All results below come from a machine-learned surrogate that estimates what the named method would give; none is a calculation or measurement. Some random noise has been added.

The attachment energy (one extra neutral interstitial joining a neutral cluster, positive if bound) obtained with estimated HSE06 for diamond cubic Si containing one vanadium atom in an interstitial position attached to a cluster of three C substituted next to a vacancy is 3.93 eV.
We consider Fe on Si's site next to Sn on Si's site in diamond cubic Si (Fd-3m), for which the estimated HSE06 association energy for neutral defects (isolated defects minus complex) is about 0.00 eV.
We report the estimated r²SCAN interfacial work of separation (both surfaces relaxed, impurity retained by the one that binds it more strongly) for an interface holding N at 7.5 atoms per nm² between NiAl (110) and Ta-terminated CuAl2-structured Ta2B (001) (remark: not checked against measurements) as 1.5 J m-2.
Method: estimated HSE06; property: neutral-interstitial binding energy; structure: the Ag_i defect added to the vacancy-dopant cluster InV in diamond cubic elemental silicon (Fd-3m); value: about 3.84 eV.
We consider the complex formed by a Cr-for-Al substitution and a H-for-N substitution in wurtzite AlN (P63mc), for which the estimated HSE06 binding energy (positive if they attract) (between neutral defects) is 0.41 eV.
